{"formula": "BaPtSb", "sg": "P-6m2", "xc": "ML-r2SCAN+rVV10", "11 component of the elastic stiffness tensor in Voigt notation [GPa]": 127}
{"formula": "Yb3Si", "sg": "I4/mmm", "xc": "ML-r2SCAN", "11 component of the elastic stiffness tensor in Voigt notation [GPa]": 75}
{"formula": "Zr2TiRu4P4", "sg": "Pm", "xc": "ML-r2SCAN", "11 component of the elastic stiffness tensor in Voigt notation [GPa]": 327}
{"formula": "Y8Cu3Ag3TeS", "sg": "I4/mmm", "xc": "ML-r2SCAN", "11 component of the elastic stiffness tensor in Voigt notation [GPa]": 116}
{"formula": "In5Sn4Bi2", "sg": "C2/m", "xc": "ML-r2SCAN", "11 component of the elastic stiffness tensor in Voigt notation [GPa]": 59}
{"formula": "SmAg4In8", "sg": "I4/mmm", "xc": "ML-r2SCAN", "11 component of the elastic stiffness tensor in Voigt notation [GPa]": 92}
{"formula": "Sc3NiGe7Au", "sg": "Pbcn", "xc": "ML-r2SCAN", "11 component of the elastic stiffness tensor in Voigt notation [GPa]": 167}
{"formula": "RbSbO3", "sg": "Pnma", "xc": "ML-r2SCAN", "11 component of the elastic stiffness tensor in Voigt notation [GPa]": 136}
{"formula": "Sr2In7Cu4SnPt2", "sg": "P-4m2", "xc": "ML-r2SCAN", "11 component of the elastic stiffness tensor in Voigt notation [GPa]": 106}
{"formula": "Sr2Sc2O5", "sg": "P2_1/m", "xc": "ML-r2SCAN", "11 component of the elastic stiffness tensor in Voigt notation [GPa]": 164}
{"formula": "KLi4Te3", "sg": "P4/mmm", "xc": "ML-r2SCAN", "11 component of the elastic stiffness tensor in Voigt notation [GPa]": 42}
{"formula": "La6Zr9Ge40C5", "sg": "Immm", "xc": "ML-r2SCAN", "11 component of the elastic stiffness tensor in Voigt notation [GPa]": 193}
{"formula": "Ho3Zn11", "sg": "C2/m", "xc": "ML-r2SCAN", "11 component of the elastic stiffness tensor in Voigt notation [GPa]": 146}
{"formula": "Ni6BiAs2", "sg": "P-62m", "xc": "ML-r2SCAN", "11 component of the elastic stiffness tensor in Voigt notation [GPa]": 208}
{"formula": "U2Mg2Cr3Zn", "sg": "P-4m2", "xc": "ML-r2SCAN", "11 component of the elastic stiffness tensor in Voigt notation [GPa]": 128}
{"formula": "Sr2Ag2Zn", "sg": "C2/m", "xc": "ML-r2SCAN", "11 component of the elastic stiffness tensor in Voigt notation [GPa]": 48}
{"formula": "Co6GaGe", "sg": "P-6m2", "xc": "ML-r2SCAN", "11 component of the elastic stiffness tensor in Voigt notation [GPa]": 276}
{"formula": "Ga4MnO8", "sg": "C2/m", "xc": "ML-r2SCAN", "11 component of the elastic stiffness tensor in Voigt notation [GPa]": 259}
{"formula": "Sc3ZrMn8", "sg": "R3m", "xc": "ML-r2SCAN", "11 component of the elastic stiffness tensor in Voigt notation [GPa]": 156}
{"formula": "V10Ga6N", "sg": "P-31m", "xc": "ML-r2SCAN", "11 component of the elastic stiffness tensor in Voigt notation [GPa]": 314}
{"formula": "Zr8MnRh3", "sg": "C222", "xc": "ML-r2SCAN", "11 component of the elastic stiffness tensor in Voigt notation [GPa]": 165}
{"formula": "La3Y3BiSe5", "sg": "C2/m", "xc": "ML-r2SCAN", "11 component of the elastic stiffness tensor in Voigt notation [GPa]": 118}
{"formula": "CuAg2Po3TeI12", "sg": "C2", "xc": "ML-r2SCAN", "11 component of the elastic stiffness tensor in Voigt notation [GPa]": 24}
{"formula": "Sc12Be3Co2IrRh", "sg": "P4/mmm", "xc": "ML-r2SCAN", "11 component of the elastic stiffness tensor in Voigt notation [GPa]": 130}
{"formula": "LaMgGa3O7", "sg": "Cmme", "xc": "ML-r2SCAN", "11 component of the elastic stiffness tensor in Voigt notation [GPa]": 212}
{"formula": "NaTmO2", "sg": "R-3m", "xc": "ML-r2SCAN", "11 component of the elastic stiffness tensor in Voigt notation [GPa]": 247}
{"formula": "LaNbSr", "sg": "P4/nmm", "xc": "ML-r2SCAN", "11 component of the elastic stiffness tensor in Voigt notation [GPa]": 57}
{"formula": "Ca3FeSi3Ru4", "sg": "Cm", "xc": "ML-r2SCAN", "11 component of the elastic stiffness tensor in Voigt notation [GPa]": 162}
{"formula": "Cr2Si3SnGe3S13", "sg": "P4_122", "xc": "ML-r2SCAN", "11 component of the elastic stiffness tensor in Voigt notation [GPa]": 82}
{"formula": "MnPt6Sb", "sg": "P4/mmm", "xc": "ML-r2SCAN", "11 component of the elastic stiffness tensor in Voigt notation [GPa]": 290}
{"formula": "BaCaSn6Ge2", "sg": "Cm", "xc": "ML-r2SCAN", "11 component of the elastic stiffness tensor in Voigt notation [GPa]": 62}
{"formula": "Cd3(BO3)(PO4)", "sg": "Pna2_1", "xc": "ML-r2SCAN", "11 component of the elastic stiffness tensor in Voigt notation [GPa]": 163}